# Properties predicted by machine learning for materials that may not exist (not calculations)

ML-DD-r²SCANH with spin-orbit coupling predicts that tetragonal CdSi7P2 in I-4m2 has an estimated VBM–CBM gap of 0.79 eV.
ML-r2SCAN gives the (11-2) surface plane of monoclinic MgZr(PO4)2 in C2/m (from the bulk band edges) an E_vac − E_VBM of 8.11 eV.
ML-r²SCAN+rVV10 gives triclinic C12H13NO6 in P-1 a CBM effective mass of 7.2 m₀.
ML-r²SCAN+U and HSE06 predicts that PdC2O4 in P21/c has a static εr of 4.84.
ML-r²SCAN+rVV10 with HSE06 band edges gives BaTe (100)/RbHoO2 (10-14), coincidence cell 2 (remark: 4f levels left out) a valence band lineup (BaTe measured from RbHoO2) of 1.30 eV.
ML-r2SCAN gives Co16Mn15B in Cmmm an estimated VBM–CBM gap of 0.00 eV.
ML-HSE06 with spin–orbit coupling gives the In0.1875Al0.125Ga0.6875As0.9375P0.0625–AlP heterointerface on AlAs(001) (remark: this method failed a lab check) a valence band lineup (In0.1875Al0.125Ga0.6875As0.9375P0.0625 measured from AlP) of 0.85 eV.
ML-PBEsol predicts that hexagonal Sc3Cr3Ge2P in P-62m has an estimated VBM–CBM gap of 0.00 eV.